Values estimated by a neural network for real and hypothetical materials (not simulated directly)

Within ML-r2SCAN+rVV10, the rhombohedral AlF3(11-20)/tetragonal AgAlSe2(110) interface (remark: this method failed a lab check) is found to have an ideal work of separation of 0.79 J/m2.